Learned estimates of DFT results for real and hypothetical materials

At the ML-r2SCAN level, DyAl2Si2 [I4/mmm] shows a ρλ of 13 ×10⁻¹⁶ Ω m².

According to ML-r2SCAN, CaAl3P [P4mm] has a bulk modulus of elasticity of 67 GPa.